{"compound": "BiBSe3O9", "space_group": "P21/c", "system": "Sn on Bi's site", "method": "ML-HSE06", "remark": "further charges may be stable", "(+/0) level relative to the valence band maximum [eV]": 2.22}